Sb8Se3 (R-3m, #166), (02-21) surface | ML-r2SCAN+D4 | surface energy per unit area: 0.4 J m⁻²
ZnHg2Se2Br2 (C2, #5), (10-1) surface | ML-r2SCAN | E_vac − E_VBM: 6.4 eV
non-crystalline Mo-B-Ta (28 at.% B and 12 at.% Ta, balance Mo) | ML-r2SCAN (remark: a learned potential made the glass; the modulus is about 15% above a fully relaxed glass's) | Young's modulus of elasticity: 232 GPa
glassy HfAlZrON (23.3 at.% Hf, 13.6 at.% Al, 1.9 at.% Zr, 42.3 at.% O and 19 at.% N) | ML-r2SCAN+rVV10 (remark: a learned potential made the glass) | density (d): 7.8 g/cm³
VCsPS5 (P1, #1) | ML-r2SCAN+rVV10 | m_e*: 9 m_0
Li4PaS5 (I4/m) | ML-r2SCAN | incompressibility: 43 GPa
K3B3O4(OH)4·2H2O (Cmc21, #36) | ML-r2SCAN | static dielectric constant ε_0: 6.1
Hg2GeO4 (Fddd, #70), H_i | ML-DD-RSH-CAM (remark: further charges may be stable) | charge-state transition level (+/0) referenced to the VBM: 3.3 eV
ordered Mg0.5Zn0.5Se (I-42d, #122), Se_Zn | ML-r2SCAN+rVV10 with HSE06 band edges (remark: further charges may be stable) | charge-state transition level (+/0) referenced to the VBM: 0.8 eV
PdSrTeO6 (P-31c, #163) | ML-r2SCAN+rVV10 | m_e*: 4 m_0
CaF2(110) [Fm-3m] on a PdB4(101) [Pnma] substrate | ML-r2SCAN+rVV10 with HSE06 band edges | valence band offset E_v(CaF2) − E_v(PdB4): -4.9 eV
amorphous Ca76Mg20La4 | ML-r2SCAN (remark: a learned potential made the glass) | density (d): 2.0 g/cm³
glassy Ge3Te6Se | ML-r2SCAN (remark: a learned potential made the glass) | static dielectric constant ε_0: 24
HgZn2Se3 (mercury zinc selenide) (Fdd2, #43), temperature: 300 | ML-r2SCAN | direction-averaged phonon thermal conductivity of the isotopically pure crystal at room temperature from the Boltzmann transport equation with r2SCAN: 1.3 W m⁻¹ K⁻¹
largely disordered Pt3Mo/a-SiO2 | ML-r2SCAN (remark: a learned potential made the glass; this method failed a lab check) | effective work function of the metal on the dielectric: 4.9 eV
largely disordered NiZr/a-Al2O3, with 2 O/nm² at the interface | ML-r2SCAN (remark: a learned potential made the glass; this method failed a lab check) | effective work function of the metal on the dielectric: 3.6 eV